Task: estimate the ML-r2SCAN+rVV10 result for La(111)/TaN(10−10) (tungsten carbide structure) (remark: this method failed a lab check).
Answer: work of separation 2.69 J/m²